AgAlTeS in Cc, #9
functional: ML-HSE06 hybrid DFT
estimated least direct gap with spin-orbit coupling: 2.36 eV

Tl2AgScF6 in Fm-3m, #225
functional: ML-HSE06 hybrid DFT
estimated least direct gap with spin-orbit coupling: 4.49 eV